Approximate values from a learned model for possibly hypothetical materials (not first-principles results):

ML-r2SCAN+U+rVV10 run on RuVCl6 (P-31m) finished: electron eff. mass (ab plane) = 9.4 m_e